Surrogate-model predictions

According to estimated HSE06, Li on Ce's site next to Sc on Ce's site in fluorite CeO2 (remark: shallow levels aren't counted) has a transition level above valence band (0/-1) of 1.05 eV.